Machine-learning estimates, not calculations

Fd-3m TiW(100) [bcc (100)] grown on Fddd TiGe2(010) | ML-predicted r2SCAN+rVV10 | W_sep 3.35 J/m²
I41/a CaWO4(001) grown on I41/a SrMoO4(112) | ML-predicted r2SCAN+rVV10 | W_sep 0.92 J/m²
Fm-3m PaAs(100) grown on P63mc BeO(11-20) | ML-predicted r2SCAN+rVV10 (remark: this method failed a lab check: work of separation) | W_sep 0.58 J/m²
P31c Si3N4(10-10) grown on Fm-3m LiBr(110) | ML-predicted r2SCAN+rVV10 | W_sep 1.29 J/m²
P63/mmc Na3Sb(0001) on R-3 MgPSe3(0001) | ML-predicted r2SCAN+rVV10 | W_sep 0.35 J/m²
Mo2N(101) (anti-anatase structure) covered by Li(110) | ML-predicted r2SCAN+rVV10 (remark: this method has passed no lab check, and failed one on pairs that react) | W_sep 2.51 J/m²
I4/m Hf5Te4(100) on I4/mcm Mo2B(101) | ML-predicted r2SCAN+rVV10 | W_sep 2.15 J/m²
Im-3m W(110) grown on Fd-3m LiZn(111) | ML-predicted r2SCAN+rVV10 | W_sep 2.95 J/m²